tetragonal Zr3GeO8 (101) on a hexagonal InN (11-20) substrate by ML-r2SCAN+rVV10 with HSE06 band edges -> valence offset (film less substrate) -1.87 eV
tetragonal Cu2CdGeTe4 (001) on a cubic BN (110) substrate by ML-r2SCAN+rVV10 with HSE06 band edges -> valence offset (film less substrate) 3.41 eV
cubic NiO (100) on an orthorhombic SrBi2Ta2O9 (100) substrate by ML-r2SCAN+rVV10 with HSE06 band edges -> valence offset (film less substrate) 1.30 eV
orthorhombic NiFe2O4 (100) [spinel (110)] on an orthorhombic BiInO3 (010) substrate by ML-r2SCAN+rVV10 with HSE06 band edges -> valence offset (film less substrate) 0.61 eV